# Properties predicted by machine learning for materials that may not exist (not calculations)

Si2Sb2H7 in P-1 | ML-r²SCAN shifted to the HSE06 gap | photon energy at which the direct absorption coefficient reaches 10 μm⁻¹: 2.7 eV
LaRhBi2 in Cmcm | ML-r2SCAN meta-GGA | cohesion energy calculated with SO coupling: 3.9 eV/atom
HfCoGe in F-43m | ML-r2SCAN meta-GGA | phonon free energy Fph(1000 K): -382 meV/atom
CaLaAuSSe2 in Cmcm | ML-HSE06 hybrid DFT | electronic part of the polarisability (αel): 23 Å³ per formula unit